# Properties predicted by machine learning

ML-r2SCAN run on Er₂PtCu [P321] finished: mean interband ε″ (800–2500 nm) = 44.0
ML-r2SCAN run on Si₅Ni₅RuRh₁₀ [Cmmm] finished: mean interband ε″ (800–2500 nm) = 48.0
ML-r2SCAN run on Hf₅Pt₂ [C2/c] finished: mean interband ε″ (800–2500 nm) = 40.0
ML-r2SCAN run on PdInCr [F4̄3m] finished: mean interband ε″ (800–2500 nm) = 28.1
ML-r2SCAN run on Sr₅HfRu₆ [Immm] finished: mean interband ε″ (800–2500 nm) = 26.0
ML-r2SCAN run on Ta₁₂Ni₃P₃Se₇N₆ [Pmm2] finished: mean interband ε″ (800–2500 nm) = 18.6
ML-r2SCAN run on HfZn₂Ir₃ [Cmmm] finished: mean interband ε″ (800–2500 nm) = 21.2
ML-r2SCAN run on Mg3AuCu2In3 [P-62m] finished: mean interband ε″ (800–2500 nm) = 59.7
ML-r2SCAN run on Zr₂Ir₄Ga₃ [C2/m] finished: mean interband ε″ (800–2500 nm) = 24.8
ML-r2SCAN run on ScTi₃Ni₄ [R3̄m] finished: mean interband ε″ (800–2500 nm) = 39.2
ML-r2SCAN run on Li2Ca2LaSb8Ir3 [Cmm2] finished: mean interband ε″ (800–2500 nm) = 25.7
ML-r2SCAN+rVV10 run on Sr8Ca2CuGe5N5 [P21/m] finished: mean interband ε″ (800–2500 nm) = 3.3
ML-r2SCAN run on Zn2GaMg3 [P3] finished: mean interband ε″ (800–2500 nm) = 76.6
ML-r2SCAN run on ZrP₉Al₂ [P4/mmm] finished: mean interband ε″ (800–2500 nm) = 15.5
ML-r2SCAN run on TaF₂ [P6/mmm] finished: mean interband ε″ (800–2500 nm) = 0.1
ML-r2SCAN run on Pd₆PtBi₂ [C2/m] finished: mean interband ε″ (800–2500 nm) = 48.2